Rough figures, taken from calculations and perturbed at random

At the approximate HSE06 level, the 1NN complex of the Ga-on-Al substitution with the Si-on-Al substitution in alpha-Al2O3 (R-3c) (remark: some electrons of Ga_Al–Si_Al(-3) may be the host's own) shows a E_C − ε(-1/-3) of 0.6 eV.